Machine-learning estimates, not calculations

Ag₂BaSnSe₄(010) (I222) on top of As₂Te₃(001) (C2/m)
functional: ML-r2SCAN+rVV10
work of separation: 0.26 J/m²

P-62m TaN(10-11) on I4/mmm Ba4Sb2O(001)
functional: ML-r2SCAN+rVV10
remark: this method failed a lab check: work of separation
work of separation: 1.41 J/m²

MoTe₂(0001) (P6₃/mmc) on top of K₃Sb(0001) (P6₃/mmc)
functional: ML-r2SCAN+rVV10
work of separation: 0.34 J/m²

W(111) (Im-3m) on top of CuAl(001) (C2/m)
functional: ML-r2SCAN+rVV10
work of separation: 4.14 J/m²

Ni₃B(010) (Pnma) on top of TiTc(111) (Pm-3m)
functional: ML-r2SCAN+rVV10
work of separation: 5.08 J/m²

Pm-3m TmTl(100) on P4/nmm NdOCl(001)
functional: ML-r2SCAN+rVV10
remark: this method failed a lab check: work of separation
work of separation: 1 J/m²

Cu₂ZnGeS₄(110) (I-42m) on top of MgSc₂S₄(110) (Fd-3m)
functional: ML-r2SCAN+rVV10
work of separation: 1.38 J/m²

P4132 Mo3Al2C(110) on Pm-3m KTaO3(110)
functional: ML-r2SCAN+rVV10
remark: this method failed a lab check: work of separation
work of separation: 1.82 J/m²

LaZn₅(10-10) (P6/mmm) on top of La₂O₂Te(102) (I4/mmm)
functional: ML-r2SCAN+rVV10
remark: this method failed a lab check: work of separation
work of separation: 1.32 J/m²

BiO₂(111) (C2/c) on top of GaN(10-10) (P6₃mc)
functional: ML-r2SCAN+rVV10
work of separation: 1.98 J/m²

P4/mmm TiAl(110) on Cmcm YGe(001)
functional: ML-r2SCAN+rVV10
work of separation: 2.06 J/m²

Pm-3m ScPt(110) on R32 Ni3S2(01-12)
functional: ML-r2SCAN+rVV10
work of separation: 2.71 J/m²

Cu₆Sn₅(001) (C2/c) on top of MnGa(001) (P4/mmm)
functional: ML-r2SCAN+rVV10
work of separation: 2.79 J/m²

ScNiSb(110) (F-43m) on top of BiSe₂(100) (C2/m)
functional: ML-r2SCAN+rVV10
work of separation: 2.17 J/m²

CdS(0001)A (P6₃mc) on top of LaOF(101) (P4/nmm)
functional: ML-r2SCAN+rVV10
work of separation: 0.83 J/m²

ZrH₂(101) (I4/mmm) on top of Au(100) (Fm-3m)
functional: ML-r2SCAN+rVV10
work of separation: 2.7 J/m²